Surrogate-model predictions

{"formula": "P42/mnm V8N(100) on R-3m Bi4Te3(10-14)", "xc": "estimated r²SCAN+rVV10", "remark": "this method failed a lab check: work of separation", "work of separation per unit area [J/m^2]": 2.81}
{"formula": "cubic PbS(110)/orthorhombic Rh2S3(001)", "xc": "estimated r²SCAN+rVV10", "work of separation per unit area [J/m^2]": 0.87}
{"formula": "anti-ThCr2Si2-type Gd2BiO2(001)/orthorhombic Ba3P4(010)", "xc": "estimated r²SCAN+rVV10", "remark": "this method failed a lab check: work of separation", "work of separation per unit area [J/m^2]": 1.57}
{"formula": "trigonal Te(10-10)/tetragonal NbO2(100)", "xc": "estimated r²SCAN+rVV10", "work of separation per unit area [J/m^2]": 0.47}
{"formula": "tetragonal CuAl2(110)/rhombohedral SbI3(01-12)", "xc": "estimated r²SCAN+rVV10", "remark": "this method failed a lab check: work of separation", "work of separation per unit area [J/m^2]": 0.81}
{"formula": "cubic ZrRu(110)/orthorhombic Sr2Nb2O7(010)", "xc": "estimated r²SCAN+rVV10", "remark": "this method failed a lab check: work of separation", "work of separation per unit area [J/m^2]": 2.03}
{"formula": "B2 TiRe(110)/cubic LaMg2(111)", "xc": "estimated r²SCAN+rVV10", "work of separation per unit area [J/m^2]": 2.92}
{"formula": "rhombohedral CsGeI3(11-20)/tetragonal CdSnP2(110)", "xc": "estimated r²SCAN+rVV10", "work of separation per unit area [J/m^2]": 0.36}
{"formula": "R-3m PtTe(0001) on Pnma Pt2Ge3(100)", "xc": "estimated r²SCAN+rVV10", "work of separation per unit area [J/m^2]": 1.29}
{"formula": "tetragonal ZrSiSe(001)/bcc W(100)", "xc": "estimated r²SCAN+rVV10", "work of separation per unit area [J/m^2]": 2.16}
{"formula": "bcc Li(111)/orthorhombic Ti3B4(001)", "xc": "estimated r²SCAN+rVV10", "work of separation per unit area [J/m^2]": 1.52}
{"formula": "Cmcm ScGe(111) on R-3m CdCl2(0001)", "xc": "estimated r²SCAN+rVV10", "remark": "this method failed a lab check: work of separation", "work of separation per unit area [J/m^2]": 0.32}
{"formula": "cubic TiIr3(111)/perovskite LaRhO3(110)", "xc": "estimated r²SCAN+rVV10", "remark": "this method failed a lab check: work of separation", "work of separation per unit area [J/m^2]": 2.92}
{"formula": "cubic YIr2(100)/antifluorite Ir2P(100)", "xc": "estimated r²SCAN+rVV10", "work of separation per unit area [J/m^2]": 4.7}
{"formula": "Tl(0001)/polar orthorhombic hafnia-structured ZrO2(110) interface", "xc": "estimated r²SCAN+rVV10", "remark": "this method failed a lab check: a work of adhesion's change between two substrates", "interface separation energy [J/m^2]": 0.64}
{"formula": "Co(0001)/HfSi(210) interface", "xc": "estimated r²SCAN+rVV10", "remark": "this method has passed no lab check, and failed one on pairs that react", "interface separation energy [J/m^2]": 3.79}